## Cu2 Mg3 Nb1 in P4/mmm, tetragonal
ML-r2SCAN results
longitudinal wave speed cL: 5.43 km s⁻¹

## RbIn7FeRu7O23 in Pnma
ML-r²SCAN+U results
energy separation to the next conduction band of the same spin: 0.00 eV